Surrogate-model predictions

We ran surrogate r²SCAN+rVV10 on rhombohedral Al4C3(0001) covered by cubic CeO2(111) and found that its work of separation is 1.1 J/m².
We ran surrogate r²SCAN+rVV10 on a film of Ni(111) on Ti-ended CaTiO3(010) (remark: this method failed a lab check: a work of adhesion's change between two substrates) and found that its work of separation is 1.5 J/m².
We ran surrogate r²SCAN+rVV10 on rhombohedral Bi2Te2Se(0001) covered by TaN(11-20) [P-6m2] (remark: this method failed a lab check: work of separation) and found that its work of separation is 1.4 J/m².
We ran surrogate r²SCAN+rVV10 on monoclinic CoGe(110) covered by cubic LaMg2(100) and found that its work of separation is 2.9 J/m².
We ran surrogate r²SCAN+rVV10 on D8m W5Si3(100) covered by TiSi2(010) [Cmcm] and found that its work of separation is 3.6 J/m².
We ran surrogate r²SCAN+rVV10 on monoclinic Al2O3(100) covered by cubic antiperovskite Na3OCl(100) and found that its work of separation is 0.7 J/m².
When cubic NaCl(100) covered by cubic Cu3TaSe4(110) is calculated with surrogate r²SCAN+rVV10, the work of separation is 0.4 J/m².
When Mo(110) on Ti-ended Ti5Si3(0001) (Mn5Si3 structure) is calculated with surrogate r²SCAN+rVV10 (remark: this method has passed no lab check, and failed one on pairs that react), the work of separation is 3.8 J/m².
When Ta(110) on TaN-ended TaN(11−21) (ε-TaN structure) is calculated with surrogate r²SCAN+rVV10 (remark: this method has passed no lab check, and failed one on pairs that react), the work of separation is 4.3 J/m².
When Cmcm YSi(001) on Pnnm CrB4(100) is calculated with surrogate r²SCAN+rVV10, the work of separation is 3.9 J/m².
When rhombohedral RbNdSe2(10-11) covered by tetragonal Ta3B2(111) is calculated with surrogate r²SCAN+rVV10 (remark: this method failed a lab check: work of separation), the work of separation is 1.5 J/m².
When Pm-3n Nb3Sn(100) on R-3m SnSb2Te4(0001) is calculated with surrogate r²SCAN+rVV10 (remark: this method failed a lab check: work of separation), the work of separation is 2.2 J/m².